Surrogate-model predictions

ML-predicted r2SCAN+rVV10 gives Pbam Bi2Al4O9(010) on Pnma YScO3(100) a W_sep of 0.75 J/m^2.
ML-predicted r2SCAN+rVV10 gives cubic Ir3Ge7 (110)/hexagonal Cr2AlC (10-10) a W_sep of 2.26 J/m^2.
ML-predicted r2SCAN+rVV10 gives hexagonal PbI2 (0001)/monoclinic VS4 (11-1) a W_sep of 0.23 J/m^2.
ML-predicted r2SCAN+rVV10 predicts that cubic NiMnSb (111)/monoclinic Bi2O3 (010) (remark: this method failed a lab check: work of separation) has a W_sep of 1.59 J/m^2.
ML-predicted r2SCAN+rVV10 gives Mn5Si3-type Y5Si3 (0001)/trigonal MgI2 (0001) (remark: this method failed a lab check: work of separation) a W_sep of 0.41 J/m^2.
ML-predicted r2SCAN+rVV10 predicts that cubic GaP (110)/cubic CoAl2O4 (100) has a W_sep of 2.05 J/m^2.
ML-predicted r2SCAN+rVV10 predicts that R-3m RbTbSe2(10-14) on F-43m CdTe(110) has a W_sep of 0.38 J/m^2.
ML-predicted r2SCAN+rVV10 gives P21/c MoO2(100) on P-62m Pd2Ge(11-21) a W_sep of 1.36 J/m^2.
ML-predicted r2SCAN+rVV10 gives P4/mmm TiAl(110) on P4/mbm V3B2(110) a W_sep of 4.5 J/m^2.
ML-predicted r2SCAN+rVV10 predicts that Pna21 MgSiN2(010) on Pnma LaGaO3(110) has a W_sep of 1.81 J/m^2.
ML-predicted r2SCAN+rVV10 predicts that hexagonal Zr5Ge3 (0001)/α-Ta (100) has a W_sep of 3.47 J/m^2.
ML-predicted r2SCAN+rVV10 predicts that P63/mmc Tm(10-10) on P63/mmc Ti2GaN(0001) has a W_sep of 3.22 J/m^2.
ML-predicted r2SCAN+rVV10 gives I4/mmm WSi2(101) on Cmcm SnSe(010) (remark: this method failed a lab check: work of separation) a W_sep of 0.84 J/m^2.
ML-predicted r2SCAN+rVV10 gives γ′-Cu3Al (021)/fcc Ac (100) a W_sep of 2.6 J/m^2.
ML-predicted r2SCAN+rVV10 gives β-Mo2N (101)/tetragonal NbAs (001) a W_sep of 4.73 J/m^2.
ML-predicted r2SCAN+rVV10 gives tetragonal MgF2 (100)/anti-Ruddlesden–Popper Ca4Bi2O (001) a W_sep of 0.75 J/m^2.
ML-predicted r2SCAN+rVV10 predicts that Fm-3m Co(110) on P42/mnm V8N(110) has a W_sep of 5.06 J/m^2.
ML-predicted r2SCAN+rVV10 predicts that the La (001)–Al-terminated Ti2AlC (0001) (211 MAX structure) interface (remark: this method has passed no lab check, and failed one on pairs that react) has a W_sep of 1.95 J/m^2.
ML-predicted r2SCAN+rVV10 predicts that WC-type MoP (10-11)/monoclinic MgGeO3 (110) (remark: this method failed a lab check: work of separation) has a W_sep of 1.23 J/m^2.
ML-predicted r2SCAN+rVV10 predicts that β-WP2 (021)/D022 NbGa3 (101) has a W_sep of 2.24 J/m^2.
ML-predicted r2SCAN+rVV10 gives trigonal IrGe4 (0001)/orthorhombic Pt2Ge3 (100) a W_sep of 2.74 J/m^2.
ML-predicted r2SCAN+rVV10 predicts that orthorhombic NiGe (011)/rhombohedral KBrO3 (11-20) (remark: this method failed a lab check: work of separation) has a W_sep of 1.04 J/m^2.
ML-predicted r2SCAN+rVV10 predicts that L12 HfIr3 (110)/orthorhombic Nb5B6 (010) has a W_sep of 5.46 J/m^2.
ML-predicted r2SCAN+rVV10 gives Pm-3m ThRh3(111) on R-3m Bi2Te3(0001) (remark: this method failed a lab check: work of separation) a W_sep of 1.8 J/m^2.